Estimates for ideal, clean interfaces

According to surrogate r2SCAN+rVV10, I4/mcm CuAl2(110) on Fm-3m HfN(100) has a work of separation of 2 J/m².

According to surrogate r2SCAN+rVV10, P63/mmc Co(10-10) on F-43m ZnSe(110) (remark: this method failed a lab check: work of separation) has a work of separation of 1.5 J/m².

According to surrogate r2SCAN+rVV10, I41/amd Sn(110) on P42/mnm MgF2(110) (remark: this method failed a lab check: work of separation) has a work of separation of 0.4 J/m².

According to surrogate r2SCAN+rVV10, Pm-3m PrHg(110) on Pnma Ir3Si4(100) has a work of separation of 2.6 J/m².

According to surrogate r2SCAN+rVV10, Ia-3 Y2O3(110) on Pnma LaLuO3(001) has a work of separation of 1.5 J/m².

According to surrogate r2SCAN+rVV10, Cmcm NiB(010) on P63/mmc SrCuAs(10-10) (remark: this method failed a lab check: work of separation) has a work of separation of 1.6 J/m².

According to surrogate r2SCAN+rVV10, P42/mnm ZnSb2O6(100) on I4/mmm Ba3In2O6(001) has a work of separation of 0.7 J/m².

At the surrogate r2SCAN+rVV10 level, Pm-3m ScRh3(100) on P63/mmc Dy(10-10) shows a work of separation of 4.2 J/m².

According to surrogate r2SCAN+rVV10, Fm-3m Cu(100) on C2/m Sc2Si2O7(110) (remark: this method failed a lab check: work of separation) has a work of separation of 0.8 J/m².

At the surrogate r2SCAN+rVV10 level, P63/mcm Hf5Si3(10-10) on Fm-3m Ag(111) shows a work of separation of 2.9 J/m².

At the surrogate r2SCAN+rVV10 level, Pnma Cr3C2(001) on P21/c Ca3WO6(010) (remark: this method failed a lab check: work of separation) shows a work of separation of 2.3 J/m².

At the surrogate r2SCAN+rVV10 level, I4/mmm NbGa3(101) on Fd-3m LuIr2(100) shows a work of separation of 3.7 J/m².

At the surrogate r2SCAN+rVV10 level, P63/m Si3N4(0001) on P-3m1 HfS2(0001) shows a work of separation of 0.4 J/m².

At the surrogate r2SCAN+rVV10 level, Ga(010) on PtSi(111) (MnP structure) (remark: this method has passed no lab check, and failed one on pairs that react) shows a work of separation of 2.2 J/m².

At the surrogate r2SCAN+rVV10 level, P6/mmm ThNi2(10-10) on I4/mmm NbPd3(001) shows a work of separation of 4.5 J/m².

According to surrogate r2SCAN+rVV10, Im-3m Na(110) on Fdd2 Y3Ge5(001) has a work of separation of 1 J/m².

According to surrogate r2SCAN+rVV10, Pnma LaBO3(101) on Pnma BaBr2(100) has a work of separation of 0.8 J/m².

According to surrogate r2SCAN+rVV10, Pm-3m MgAg(110) on P-6m2 ZrTe(10-10) has a work of separation of 0.8 J/m².

According to surrogate r2SCAN+rVV10, Fm-3m Ag(100) on Fm-3m Au(110) has a work of separation of 2.3 J/m².

According to surrogate r2SCAN+rVV10, P63/mmc V2AlC(0001) on P-62m CaAgAs(10-10) (remark: this method failed a lab check: work of separation) has a work of separation of 3.2 J/m².

According to surrogate r2SCAN+rVV10, P4/mbm Ta3B2(100) on I4/mmm Ba2ZnN2(101) (remark: this method failed a lab check: work of separation) has a work of separation of 1.7 J/m².

According to surrogate r2SCAN+rVV10, Fm-3m Co(110) on Fm-3m TbN(100) (remark: this method failed a lab check: work of separation) has a work of separation of 2.6 J/m².

At the surrogate r2SCAN+rVV10 level, C2/m Nb2Se(001) on R3m InSe(0001) (remark: this method failed a lab check: work of separation) shows a work of separation of 0.4 J/m².

At the surrogate r2SCAN+rVV10 level, Fd-3m LaMg2(111) on Pm-3m MgAu(111) shows a work of separation of 2.3 J/m².

At the surrogate r2SCAN+rVV10 level, I23 Bi12SiO20(100) on Fm-3m SnTe(100) shows a work of separation of 0.7 J/m².

According to surrogate r2SCAN+rVV10, R-3m RbHoS2(0001) on P-3m1 Nd2O3(0001) has a work of separation of 0.2 J/m².

According to surrogate r2SCAN+rVV10, OsB2(110) with a Rh(001) overlayer (remark: this method has passed no lab check, and failed one on pairs that react) has a work of separation of 4.8 J/m².

According to surrogate r2SCAN+rVV10, Im-3m W(110) on I4/mcm Ta5Ge3(110) has a work of separation of 5.4 J/m².

At the surrogate r2SCAN+rVV10 level, Pnma Co2Si(100) on Pnma GeSe(001) (remark: this method failed a lab check: work of separation) shows a work of separation of 2.5 J/m².

At the surrogate r2SCAN+rVV10 level, P63mc InN(0001)A on Fm-3m PbS(111) shows a work of separation of 0.6 J/m².

According to surrogate r2SCAN+rVV10, P63/mmc Ti2AlN(10-10) on I41/amd HfSiO4(110) (remark: this method failed a lab check: work of separation) has a work of separation of 1.1 J/m².

According to surrogate r2SCAN+rVV10, P4/mmm MnPt(110) on I4/mmm Pa(101) has a work of separation of 4.1 J/m².